At the ML-r2SCAN with HSE06 band edges level, a Li contact on AlN(0001) (remark: this method failed a lab check) shows an electron Schottky barrier of 1.9 eV. According to ML-r2SCAN with HSE06 band edges, a Pt2Sn3 contact on 6H-SiC(000-1) (remark: this method failed a lab check) has an electron Schottky barrier of 1.0 eV. According to ML-r2SCAN with HSE06 band edges, TiCu2Al on Ga2AsSb(001) (remark: this method failed a lab check) has an electron Schottky barrier of 0.0 eV. At the ML-r2SCAN with HSE06 band edges level, a Mg3La contact on c-BN(110) (remark: this method failed a lab check) shows an electron Schottky barrier of 2.5 eV. At the ML-r2SCAN with HSE06 band edges level, a Mo2B contact on AlGaN2(0001) (remark: this method failed a lab check) shows an electron Schottky barrier of 1.5 eV. According to ML-r2SCAN with HSE06 band edges, a HfGa2 contact on GaN(000-1) (remark: this method failed a lab check) has an electron Schottky barrier of 0.9 eV. At the ML-r2SCAN with HSE06 band edges level, a VGe2 contact on Si(001), with B segregated at the interface (remark: this method failed a lab check) shows an electron Schottky barrier of 0.6 eV. According to ML-r2SCAN with HSE06 band edges, a ScNi2Ga contact on InAs(110) (remark: this method failed a lab check) has an electron Schottky barrier of -0.7 eV.